# Approximate values from a learned model for materials that may not exist (not calculations)

ML-r²SCAN with HSE06's shift run on amorphous Fe52Si34K14 oxide (remark: a learned potential made the glass; this method failed a lab check) finished: index of refraction at 633 nm = 1.735